ML estimates for materials that may not exist (not calculations)

non-crystalline SiSrO$_x$N$_y$ (Si:Sr = 58:42, O:N = 65:35)
functional: ML-r²SCAN
remark: a learned potential made the glass
static dielectric constant: 10.2

GaIn$_4$P$_5$ (space group Imm2, #44)
functional: ML-r²SCAN
hole mass: 0.48 m_e

Ta (space group Im$\bar{3}$m, #229), dilute Y solute
functional: ML-r²SCAN
heat of solution from its element: 2.10 eV

LuY$_2$O$_2$S$_2$Br (space group I4mm, #107)
functional: ML-r²SCAN
predicted band gap: 2.46 eV

HfNi6Ge6 (space group P6/mmm)
functional: ML-r²SCAN
energy of formation: -0.26 eV/atom

Ba$_2$SeF$_2$ (space group I4/mmm, #139)
functional: ML-r²SCAN+rVV10
hole mass: 1.22 m_e

Cu4Sn7S16 (space group R-3m)
functional: ML-r²SCAN
mean lattice thermal conductivity with one isotope of each element at 300 K by the Boltzmann equation in r2SCAN: 3.6 W/(m K)

NiMg$_4$O$_5$ (space group C2/m, #12), (30$\bar{1}$)-oriented surface
functional: ML-r²SCAN+U
ionization energy: 4.97 eV

Cu, dilute Ru solute
functional: ML-r²SCAN
heat of solution from its element: 1.06 eV

non-crystalline Zr$_{0.3}$Si$_{0.11}$As$_{0.31}$Sb$_{0.28}$
functional: ML-r²SCAN
remark: a learned potential made the glass
static dielectric constant: 22.4

Co$_7$Pt$_3$ (space group C2/m, #12), (11$\bar{1}$)-oriented surface
functional: ML-r²SCAN+rVV10
surface energy: 2.58 J/m2

Immm LiC(011) on P63/mmc LiO(11-20)
functional: ML-r²SCAN+rVV10
remark: this method failed a lab check
work of separation: 1.21 J/m²